- TaNbZnN (space group Pm): ML-r²SCAN estimated VBM–CBM gap 0.00 eV
- La2ScO3N (space group R3m): ML-r²SCAN estimated VBM–CBM gap 2.28 eV